Predictions of a model fitted to DFT for materials that may not exist (not first-principles results).

cubic TiN(100) on top of cubic Rb2PtCl6(100) by ML-r²SCAN+rVV10 with HSE06 band edges (remark: this method failed a lab check) => barrier height Φ<sub>Bn</sub> 0.69 eV